Surrogate-model predictions

{"compound": "RuB₂(110) grown on AlB2-type YSi₂(101̄1)", "method": "ML-r2SCAN+rVV10", "interfacial work of separation [J m-2]": 2.44}
{"compound": "I-4 Cu2ZnSnS4(001) on P4/nmm LiOH(001)", "method": "ML-r2SCAN+rVV10", "interfacial work of separation [J m-2]": 0.53}
{"compound": "HfPdSn(100) grown on cubic GaN(100)", "method": "ML-r2SCAN+rVV10", "interfacial work of separation [J m-2]": 4.01}
{"compound": "P63/mmc C(0001) on Im-3m V(100)", "method": "ML-r2SCAN+rVV10", "interfacial work of separation [J m-2]": 2}
{"compound": "Fm-3m LaTe(100) on P-6m2 MoC(10-10)", "method": "ML-r2SCAN+rVV10", "interfacial work of separation [J m-2]": 2.49}
{"compound": "P4/mmm CuAu(101) on Fm-3m Co2MnSi(110)", "method": "ML-r2SCAN+rVV10", "interfacial work of separation [J m-2]": 3.02}
{"compound": "B(101̄1) grown on TeO₃(101̄1)", "method": "ML-r2SCAN+rVV10", "interfacial work of separation [J m-2]": 4.23}
{"compound": "PrH₂(111) grown on Fe(110)", "method": "ML-r2SCAN+rVV10", "interfacial work of separation [J m-2]": 2.75}
{"compound": "LiF(100) grown on InGaSb₂(001) [zincblende (100)]", "method": "ML-r2SCAN+rVV10", "interfacial work of separation [J m-2]": 0.29}
{"compound": "Al(110) grown on tetragonal HfO₂(101)", "method": "ML-r2SCAN+rVV10", "remark": "this method failed a lab check: work of separation", "interfacial work of separation [J m-2]": 1.11}
{"compound": "TiAl(101) on NaF(001) (rock salt structure)", "method": "ML-r2SCAN+rVV10", "remark": "this method failed a lab check: a work of adhesion's change between two substrates", "interfacial work of separation [J m-2]": 0.47}
{"compound": "Pnma NiSi(001) on P63/mmc Zr(0001)", "method": "ML-r2SCAN+rVV10", "interfacial work of separation [J m-2]": 4.49}
{"compound": "Ag(110) grown on CdSnAs₂(110)", "method": "ML-r2SCAN+rVV10", "remark": "this method failed a lab check: work of separation", "interfacial work of separation [J m-2]": 1.19}
{"compound": "AgIn₅Se₈(001) grown on cubic GeTe(100)", "method": "ML-r2SCAN+rVV10", "interfacial work of separation [J m-2]": 0.43}
{"compound": "LaCuOSe(102) grown on Sr₂TiO₄(001)", "method": "ML-r2SCAN+rVV10", "interfacial work of separation [J m-2]": 0.96}
{"compound": "Pm-3m HoRh(100) on R-3 Mo3Te4(10-11)", "method": "ML-r2SCAN+rVV10", "interfacial work of separation [J m-2]": 2.36}
{"compound": "I4/mmm In(101) on Aem2 Bi2TeO5(100)", "method": "ML-r2SCAN+rVV10", "remark": "this method failed a lab check: work of separation", "interfacial work of separation [J m-2]": 0.51}
{"compound": "Hf₅Al₃N(101̄0) grown on SrCN₂(011̄2)", "method": "ML-r2SCAN+rVV10", "remark": "this method failed a lab check: work of separation", "interfacial work of separation [J m-2]": 0.91}
{"compound": "Sn(100) bonded to BaF₂(110)", "method": "ML-r2SCAN+rVV10", "remark": "this method failed a lab check: a work of adhesion's change between two substrates", "interfacial work of separation [J m-2]": 0.33}
{"compound": "TaN(101̄1) (P6̄m2) grown on RuGe(110)", "method": "ML-r2SCAN+rVV10", "remark": "this method failed a lab check: work of separation", "interfacial work of separation [J m-2]": 3.86}
{"compound": "CaAg(111) grown on SrMg₂N₂(0001)", "method": "ML-r2SCAN+rVV10", "remark": "this method failed a lab check: work of separation", "interfacial work of separation [J m-2]": 0.98}
{"compound": "R-3m HgIn(11-20) on R-3m PtCoO2(0001)", "method": "ML-r2SCAN+rVV10", "interfacial work of separation [J m-2]": 3.24}
{"compound": "IrGe(001) grown on Cu₃Sn(100)", "method": "ML-r2SCAN+rVV10", "interfacial work of separation [J m-2]": 2.45}
{"compound": "Al(100) grown on CeO₂(111)", "method": "ML-r2SCAN+rVV10", "remark": "this method failed a lab check: work of separation", "interfacial work of separation [J m-2]": 1.59}